Learned estimates of DFT results for known or invented materials (not simulated directly).

With ML-r²SCAN, we obtain for CaNb$_2$Sb$_2$O$_9$ (0001) (space group R32) a valence band maximum below the vacuum level of 6.0 eV.
With ML-r²SCAN, we obtain for Ca$_2$CdN$_2$ (110) (space group I4/mmm) a valence band maximum below the vacuum level of 3.7 eV.
With ML-r2SCAN+rVV10, we obtain for Ge$_2$P$_2$Se$_6$ (14$\bar{5}$0) (space group R$\bar{3}$) a valence band maximum below the vacuum level of 5.5 eV.
With ML-r²SCAN, we obtain for the (120) surface of Na4SrOF4 (space group P42/m) a valence band maximum below the vacuum level of 3.5 eV.
With ML-r2SCAN+rVV10, we obtain for the (010) surface of C12H22N2O3S (space group Pc) a valence band maximum below the vacuum level of 5.3 eV.
With ML-r²SCAN, we obtain for PbTi$_2$SnO$_6$ (101) (space group P4/mmm) a valence band maximum below the vacuum level of 5.3 eV.
Calculations on the (10-3) surface of YNb3N6 (space group P21/m) with ML-r²SCAN yield a valence band maximum below the vacuum level of 5.4 eV.
With ML-r²SCAN, we obtain for CsCl-type SrO (211) a valence band maximum below the vacuum level of 3.4 eV.
Calculations on CrV(PO$_4$)N (113) (space group C2) with ML-r²SCAN yield a valence band maximum below the vacuum level of 4.6 eV.
Calculations on Cd$_2$SeS (010) (space group Pmm2) with ML-r²SCAN yield a valence band maximum below the vacuum level of 6.1 eV.
Calculations on Cs$_2$LiTaSe$_4$ (011) (space group Fddd) with ML-r2SCAN+rVV10 yield a valence band maximum below the vacuum level of 4.7 eV.
With ML-r2SCAN+U, we obtain for BaNb$_2$O$_6$ (001) (space group C222$_1$) a valence band maximum below the vacuum level of 6.3 eV.
Calculations on Bi$_4$Sb$_2$S$_3$ (0001) (space group P$\bar{3}$m1) with ML-r²SCAN yield a valence band maximum below the vacuum level of 6.0 eV.
Calculations on WSi$_2$N$_4$ (10$\bar{1}$1) (space group P$\bar{6}$m2) with ML-r²SCAN yield a valence band maximum below the vacuum level of 5.0 eV.
Calculations on the (01-1) surface of KNa5Ta2Si4SnO17 (space group P-1) with ML-r²SCAN yield a valence band maximum below the vacuum level of 4.8 eV.
Calculations on Mg$_3$Zn$_7$F$_{20}$ (100) (space group Cmmm) with ML-r²SCAN yield a valence band maximum below the vacuum level of 8.6 eV.